Al₄SnPt (space group P4/mmm) / ML-DFT (r2SCAN) / vibrational free energy (298 K) -9 meV/atom
Na₅V₂₁F₅₃ (space group C2/m) / ML-r2SCAN+U+rVV10 / electron mass (along c) 12 m_e
La₂Pd₂Zn₃ (space group C2/m) / ML-DFT (r2SCAN) / elastic constant (C13) 58 GPa
Ir (111) on a Ta-ended Ta₂N (10−11) (ε-Fe2N structure) substrate / ML-r2SCAN+rVV10 / spacing 1.7 Å
K₃Au₄Te₄ (space group P6₃/mmc) / ML-DFT (r2SCAN) / permittivity at 633 nm (ε2) 2
C₈H₇ClO (space group P2₁2₁2₁) / ML-hybrid DFT (HSE06) / estimated band gap with spin-orbit coupling 4.2 eV
Ba₄Y₂Pd₆Pb₃ (space group P4/mbm) / ML-DFT (r2SCAN) / density 7.9 g/cm³
MgHgTe₂ (space group I-42d), 300 K / ML-r2SCAN+rVV10 / tunnelling percent of conductivity 13